Surrogate-model predictions

P6/mmm TiB2(10-12)/I4/m Ba2CaWO6(110) junction; ML-estimated r2SCAN+rVV10 (remark: this method failed a lab check: work of separation); work of separation 2.42 J/m²
P-3m1 CaO2H2(0001)/I4/mcm SrS2(001) junction; ML-estimated r2SCAN+rVV10; work of separation 0.23 J/m²
Pm-3m HoHg(111)/Fm-3m Li2S(111) junction; ML-estimated r2SCAN+rVV10 (remark: this method failed a lab check: work of separation); work of separation 0.92 J/m²
I4/m Ba2CaWO6(112)/Fd-3m Co3O4(110) junction; ML-estimated r2SCAN+rVV10; work of separation 2.1 J/m²
Cc Cu2SiS3(010)/F-43m InP(110) junction; ML-estimated r2SCAN+rVV10; work of separation 0.57 J/m²
P-6m2 LiPd(10-10) on R32 Ni3S2(10-11); ML-estimated r2SCAN+rVV10; work of separation 2.28 J/m²
P6/mmm SrAg5(0001)/Fm-3m Au(100) junction; ML-estimated r2SCAN+rVV10; work of separation 2.61 J/m²
Cmcm LaRh(001)/P-6m2 NbN(10-11) junction; ML-estimated r2SCAN+rVV10; work of separation 2.94 J/m²
R-3m LiPb(01-12)/R-3c GaF3(01-12) junction; ML-estimated r2SCAN+rVV10 (remark: this method failed a lab check: work of separation); work of separation 0.93 J/m²
P63/mmc Ru(10-10)/I4/mmm La2O2Te(101) junction; ML-estimated r2SCAN+rVV10 (remark: this method failed a lab check: work of separation); work of separation 1.34 J/m²
R-3m CuInO2(11-20)/F-43m GaAs(100) junction; ML-estimated r2SCAN+rVV10; work of separation 1.25 J/m²
Ni(001)/rutile-structured GeO2(100) stack; ML-estimated r2SCAN+rVV10 (remark: this method failed a lab check: a work of adhesion's change between two substrates); work of separation 1.56 J/m²